In place of calculations or measurements, all entries below give a machine-learned model's estimate of what the named method would yield. Some random noise has been added.

What does estimated DFT-HSE06 give for the E_bind for neutral defects (> 0 is attractive) of Al on Si's site next to Ba on Si's site in zinc-blende SiGe (F-43m, an ordered alloy)? about 0.60 eV.
Within the estimated DFT-HSE06 approximation, the interstitial trapping energy for Mo at an interstitial site attached to the Ga2V cluster in Ge (remark: all defects neutral) takes the value about 2.5 eV.
In the case of a H interstitial defect complexed with a substitutional La impurity at the Si site in zincblende Si0.5Ge0.5 (modeled as an ordered alloy), the binding energy (positive if they attract) (between neutral defects) from estimated DFT-HSE06 is 2.1 eV.
For the interstitial trapping energy of a single Fe interstitial attached to the vacancy-centred AsV cluster in diamond-cubic Ge (remark: all defects neutral), estimated DFT-HSE06 yields 3.4 eV.
As for the dopant-decorated vacancy S2In2V in Ge, the cluster binding energy (isolated neutral vacancy and dopants minus the neutral cluster) with estimated DFT-HSE06 comes out at about 6.32 eV.
In the case of a Pdᵢ-Sᵢ pair in diamond cubic silicon, the association energy for neutral pair from neutral constituents (energy cost of separating the pair) from estimated DFT-HSE06 is 0.92 eV.
Estimated DFT-HSE06 | the AlV cluster in Si after capturing one Cl atom in an interstitial position | interstitial detachment energy (cost of moving the added interstitial far from the cluster, all species neutral) | about 3.89 eV
